To the reader: each result here is what a machine-learned model estimates the named functional would give, not a calculation or measurement. Some random noise has been added.

For the defect in Si made by adding the Mn interstitial to the vacancy-centred SnV cluster, estimated HSE06 gives the interstitial trapping energy (energy before capture minus energy after, neutral charge states throughout) as 2.6 eV.
System: the nearest-neighbour pair of the S_Si substitutional defect and substitutional Au on the Ge site in SiGe (F-43m); functional: estimated HSE06; pair binding strength (energy by which the neutral pair lies below its separate neutral constituents): 2.3 eV.
For a single F interstitial and the Ag interstitial on neighbouring sites in Si, estimated HSE06 gives the binding energy (energy released when two neutral defects form a neutral pair) as 1.0 eV.
If you need the total cluster binding energy for a vacancy whose nearest neighbours include two S and two Bi in Si (Fd-3m) (remark: all defects neutral), estimated HSE06 gives about 9.19 eV.
Using estimated HSE06, we find that the defect-defect binding energy for Ge with a single B interstitial sitting right next to Se on a host lattice site (remark: all defects neutral) is 2.4 eV.
Evaluating the binding energy (energy released when two neutral defects form a neutral pair) for a defect pair in SiGe, ordered as zinc blende (the real alloy is random) with the Cu-on-Si substitution next to a single vanadium atom replacing Si with estimated HSE06 gives 1.10 eV.
